Surrogate-model predictions

1. monoclinic zirconium oxide, Ga-for-Zr substitution next to a S-for-O substitution: ML-predicted HSE binding energy (positive if they attract) (Fermi level at the host's own trapped hole's level) 2.42 eV
2. hexagonal lanthanum(III) oxide (space group P-3m1), F-for-O substitution next to Cu in an interstitial position: estimated HSE binding energy (positive if they attract) (F_O(+1) + Cu_i(-1) → F_O–Cu_i(0)) 0.43 eV
3. 2H-tungsten disulphide, F-for-S substitution next to a Ta-for-W substitution: ML-predicted HSE binding energy (positive if they attract) (Fermi level at the conduction band's bottom) 0.31 eV
4. monoclinic HfO2 (space group P21/c), Cd on Hf's site next to Sc on Hf's site: surrogate HSE binding energy (positive if they attract) (Cd_Hf(0) + Sc_Hf(-1) → Cd_Hf–Sc_Hf(-1)) 0.43 eV
5. theta-aluminium oxide, Lu-for-Al substitution next to Cu in an interstitial position: ML-estimated HSE binding energy (positive if they attract) (Lu_Al(0) + Cu_i(+2) → Lu_Al–Cu_i(+2)) 0.19 eV
6. bixbyite indium sesquioxide, S-for-O substitution next to a Si-for-O substitution: ML-predicted HSE binding energy (positive if they attract) (S_O(0) + Si_O(+1) → S_O–Si_O(+1)) 1.2 eV
7. HfZrO4 (HZO) (space group Pc), Ag-for-Hf substitution next to a Be-for-Hf substitution, ordered alloy phase: surrogate HSE binding energy (positive if they attract) (between neutral defects) 1.63 eV
8. zinc-blende indium(III) phosphide, Ga-for-P substitution next to a P antisite on the In site: ML-estimated HSE binding energy (positive if they attract) (Ga_P(-1) + P_In(+2) → Ga_P–P_In(+1)) 1.73 eV
9. argutite (germanium oxide), Na-for-Ge substitution next to Be in an interstitial position: estimated HSE binding energy (positive if they attract) (Na_Ge(-2) + Be_i(+2) → Na_Ge–Be_i(0)) 2.74 eV
10. MgO (magnesia) (space group Fm-3m), La-for-Mg substitution next to a Te-for-O substitution: ML-predicted HSE binding energy (positive if they attract) (La_Mg(+1) + Te_O(+4) → La_Mg–Te_O(+5)) -1.12 eV
11. zinc-blende GaP (space group F-43m), Zn on Ga's site next to Zn on Ga's site: ML-HSE binding energy (positive if they attract) (Fermi level at mid-gap) -0.35 eV
12. wurtzite AlN (space group P63mc), C on Al's site next to Na on Al's site: ML-estimated HSE binding energy (positive if they attract) (C_Al(-1) + Na_Al(-2) → C_Al–Na_Al(-3)) -0.02 eV